compound & theory & remark & formation energy [eV/atom] \\
\hline
amorphous Si$_{0.51}$La$_{0.24}$Ta$_{0.2}$Al$_{0.05}$O$_x$ & ML-DFT (r2SCAN) & a learned potential made the glass & -3.14 \\
amorphous Si–Sb–Te–S (22 at.% Si, 8 at.% Sb, 48 at.% Te and 22 at.% S) & ML-r²SCAN+D3 & a learned potential made the glass & -0.18 \\
amorphous Si–As–Te (12 at.% Si, 51 at.% As and 37 at.% Te) & ML-r²SCAN+D3 & a learned potential made the glass & 0.08 \\
amorphous Si$_{0.66}$Al$_{0.22}$Sr$_{0.12}$O$_x$ & ML-DFT (r2SCAN) & a learned potential made the glass & -3.03 \\
amorphous Ga–Si–Sb–Se (18 at.% Ga, 22 at.% Si, 3 at.% Sb and 57 at.% Se) & ML-r²SCAN+D3 & a learned potential made the glass & -0.40 \\
amorphous Si96Y4 oxynitride with 15% N & ML-DFT (r2SCAN) & a learned potential made the glass & -2.60 \\
amorphous S72Y15Al13 oxynitride with 40% N & ML-DFT (r2SCAN) & a learned potential made the glass & -1.79 \\
amorphous As–Sb–Se (60 at.% As, 12 at.% Sb and 28 at.% Se) & ML-r²SCAN+D3 & a learned potential made the glass & 0.05 \\